Estimates for ideal, clean interfaces

- cubic Ge (111) with a cubic NdHg (111) overlayer: ML-predicted r2SCAN+rVV10 (remark: this method failed a lab check: work of separation) work of separation 2.13 J/m²
- cubic LaP (100) with a cubic TaC (100) overlayer: ML-predicted r2SCAN+rVV10 (remark: this method failed a lab check: work of separation) work of separation 1.13 J/m²
- hexagonal Na<sub>3</sub>P (10-10) with a hexagonal La (0001) overlayer: ML-predicted r2SCAN+rVV10 (remark: this method failed a lab check: work of separation) work of separation 0.85 J/m²
- rhombohedral CuInO<sub>2</sub> (11-20) with a hexagonal Hf (10-10) overlayer: ML-predicted r2SCAN+rVV10 (remark: this method failed a lab check: work of separation) work of separation 4.25 J/m²
- Pm-3n Nb3Ge(111) on Pm-3m VTc(111): ML-predicted r2SCAN+rVV10 work of separation 5.76 J/m²
- rhombohedral RbLuS<sub>2</sub> (0001) with a cubic BeTe (110) overlayer: ML-predicted r2SCAN+rVV10 work of separation 0.21 J/m²
- cubic HfMo<sub>2</sub> (100) with a hexagonal NiSb (10-11) overlayer: ML-predicted r2SCAN+rVV10 work of separation 3.89 J/m²
- Be (0001) bonded to Ca-terminated CaZrO<sub>3</sub> (010): ML-predicted r2SCAN+rVV10 (remark: this method failed a lab check: a work of adhesion's change between two substrates) work of separation 1.31 J/m²
- cubic RbCaF<sub>3</sub> (110) with a cubic TiTc (110) overlayer: ML-predicted r2SCAN+rVV10 (remark: this method failed a lab check: work of separation) work of separation 0.81 J/m²
- cubic FeNi<sub>3</sub> (111) with a hexagonal LiPd (10-10) overlayer: ML-predicted r2SCAN+rVV10 work of separation 3.43 J/m²
- cubic PbSe (110) with a hexagonal Ti (10-11) overlayer: ML-predicted r2SCAN+rVV10 (remark: this method failed a lab check: work of separation) work of separation 2.35 J/m²
- tetragonal BiOCl (001) with a rhombohedral CdCl<sub>2</sub> (0001) overlayer: ML-predicted r2SCAN+rVV10 work of separation 0.16 J/m²